Surrogate-model predictions

surrogate HSE06 run on monoclinic HfO2 in P21/c, Lu substituting for Hf in the first coordination shell of the Se_O substitutional defect (remark: shallow levels aren't counted) finished: depth of the +1/-1 level below the CBM = 3.54 eV